Surrogate-model predictions

Within ML-predicted HSE06, the Be_Ge-V_Ge complex in diamond-cubic Ge (Fd-3m) is found to have an energy released by the reaction Be_Ge(-2) + v_Ge(-1) → Be_Ge–v_Ge(-3) of 0.01 eV.
A Sn_Si substitution beside Si on the N site in β-Si3N4 was studied in ML-predicted HSE06, where its energy gain upon Si_N(+2) + Sn_Si(0) + h⁺ → Si_N–Sn_Si(+3) equals 3.05 eV.
Within surrogate HSE06, an extra H atom between lattice sites next to As at a site normally held by Al in wurtzite AlN (P63mc) is found to have a binding energy for As_Al(+2) + H_i(+1) → As_Al–H_i(+3) of -1.14 eV.
Within ML-predicted HSE06, the 1NN complex of a single As atom replacing O with a vacancy on the O sublattice in wurtzite ZnO (remark: shallow levels aren't counted) is found to have a +2/+1 thermodynamic level below the CBM of 1.8 eV.
The +2 state of diffusing Ni interstitials in C (diamond-cubic) was studied in ML-estimated HSE06, where its migration barrier equals 1.18 eV.
Within estimated r2SCAN, vacancy-mediated Co_Si (V_Si partner) in the +1 charge state in 4H-SiC is found to have a long-range migration barrier of 5.14 eV.
Cu at an interstitial site adjacent to La at a site normally held by Al in α-Al2O3 was studied in ML-estimated HSE06, where its binding energy (Fermi level at mid-gap) equals 0.31 eV.
Within ML-estimated HSE06, a nearest-neighbor pair of a hydrogen atom at an interstitial site and a vacant oxygen site in alpha-quartz SiO2 (P3221) (remark: shallow levels aren't counted) is found to have a 0/-1 transition level relative to the CBM (downward) of 2.2 eV.
Vanadium migration by the interstitial mechanism in ZrO2 (P42/nmc) (tetragonal, charge +1) was studied in ML-estimated HSE06, where its migration barrier equals 1.86 eV.
Within ML-predicted HSE06, W on the Hf sublattice as a nearest neighbour of substitutional Si on the Hf site in polar orthorhombic HfO2 is found to have a binding energy for E_F pinned at the conduction band's bottom of -0.93 eV.
Within estimated HSE06, a calcium atom occupying a gallium site paired with substitutional tungsten on the gallium sublattice in zinc-blende GaAs (F-43m) is found to have a charge-neutral pair binding energy of 1.4 eV.
A complex of chlorine on the oxygen site and a hydrogen atom at an interstitial site in rock-salt MgO was studied in ML-predicted HSE06, where its complex binding energy, Cl_O(+1) + H_i(-1) → Cl_O–H_i(0) equals 0.79 eV.
Pd substituting C and migrating via a C vacancy in TiC (rock-salt) was studied in ML-r2SCAN, where its energy barrier for diffusion (excluding formation) equals 4.86 eV.
Within ML-predicted r2SCAN, the +4 state of the interstitial Pd atom in bixbyite In2O3 is found to have an activation energy for migration of 1.75 eV.
Within estimated HSE, a Cl-for-O substitution complexed with interstitial vanadium in hexagonal La2O3 (remark: shallow levels aren't counted) is found to have a double donor level (+1/+2) below Ec of 1.4 eV.
Within estimated HSE06, an interstitial Na atom immediately neighbouring the B_Ga substitutional defect in wurtzite GaN is found to have a binding energy, neutral complex from neutral partners of 0.26 eV.